ML estimates for real and hypothetical materials (not calculations).

compound & functional & remark & n-type SBH [eV] \\
\hline
HfRh on InAlAs2(110) & ML-r2SCAN with HSE06 band edges & this method failed a lab check & 0.42 \\